{"formula": "La3CB(211) surface", "sg": "P4/m, No. 83", "xc": "ML-r²SCAN", "WF [eV]": 2.50}
{"formula": "CuZn3Al2", "sg": "P63/mmc", "case": "(10-10) surface", "xc": "ML-r²SCAN", "WF [eV]": 4.32}
{"formula": "AuCu3-type PrSn3(100) surface", "xc": "ML-r²SCAN+rVV10", "WF [eV]": 4.08}
{"formula": "Sr2IrGa intermetallic", "sg": "P-3m1, No. 164", "case": "(10-10)-oriented surface", "xc": "ML-r²SCAN+rVV10", "WF [eV]": 2.54}
{"formula": "As2PtPd(10-1) surface", "sg": "P21/m, No. 11", "xc": "ML-r²SCAN", "WF [eV]": 4.97}
{"formula": "LaIn intermetallic", "sg": "P4/mmm, No. 123", "case": "(101)-oriented surface", "xc": "ML-r²SCAN+rVV10", "WF [eV]": 3.39}
{"formula": "lanthanum vanadium germanide La2V2Ge3", "sg": "C2/m, No. 12", "case": "(31-1)-oriented surface", "xc": "ML-r²SCAN", "WF [eV]": 3.42}
{"formula": "CoIr4 intermetallic", "sg": "I4/m, No. 87", "case": "(231)-oriented surface", "xc": "ML-r²SCAN+rVV10", "WF [eV]": 5.09}